| formula | space group | system | functional | result |
|---|---|---|---|---|
| CaPtF6 | P-31c | at 300 K | ML-DFT-r2SCAN | phonon thermal conductivity of the isotopically pure crystal 1.73 W/mK |
| NaTaCl<sub>6</sub> | P2<sub>1</sub>/c | - | ML-DFT-HSE06 | predicted energy band gap 4.03 eV |